Machine-learning estimates, not calculations

compound & theory & work of separation W_sep [J/m^2] \\
\hline
C2/m CoGe(001) grown on Fm-3m NdS(100) & surrogate r²SCAN+rVV10 & 2.33 \\